Machine-learning estimates for possibly hypothetical materials.

Task: estimate the ML-HSE06+D3 result for orthorhombic MgSiS3 (space group Cmc21).
Answer: estimated band-gap energy 3.4 eV

Q: What does ML-DFT-HSE06 give for tetragonal Rb2TaI2Br4 (space group I4/mmm)?
A: The estimated band-gap energy is 0.9 eV.

Task: estimate the ML-HSEsol result for monoclinic Li2Se2O7 (space group C2).
Answer: estimated band-gap energy 5.6 eV

Q: What does ML-DFT-HSE06 give for tetragonal BaSrZr2O6 (space group I4mm)?
A: The estimated band-gap energy is 4.9 eV.